Estimates, from a fitted model

For each compound: ML-estimated elastic constant C13 [GPa]; ML-estimated ΔH_f [eV atom⁻¹]; ML-estimated θ_D [kelvins]; ML-estimated melting point [kelvin]
Cl0.03Br0.97 (P63/mmc) | 5.8 -0.06 116 259
KTa3 | 37.1 0.25 184 1800
CuClF | 20.0 -1.2 241 716
InS4Ta | 18.1 -0.9 229 1290
Tl3Se2 | 18.1 -0.33 106 700
NaTmF4 | 46.4 -4.0 358 1177
CsC3 (I4/mcm) | 7.8 0.12 172 1018
SnPd3Al7 | 68 -0.57 355 1252
RbC3 | 9.4 0.12 210 1036
Nd3Sc2Co4 | 46.0 -0.22 211 1089
SiW5Sn2 | 145 0.06 308 1986
Ba(HS)2 | 14.7 -1.1 203 825
Ca(AgO)2 (P-3m1) | 70 -1.4 260 1457
FeN0.99O0.01 | 138 -0.23 500 1754
Sb0.01Ga0.99PO4 | 25.1 -2.5 404 1183
TbIrBr | 29.4 -1.3 181 1684
H2Mg0.99Mn0.01O2 | 8.3 -1.9 576 1013
LuRe3O12 | 24.1 -2.0 232 1042
MnAs2 | 34.2 -0.27 352 1105